compound; functional; remark; Young's modulus of elasticity [GPa]
Ag26Sb40Te34 glass (at.%); ML-r²SCAN+rVV10; a learned potential made the glass; 32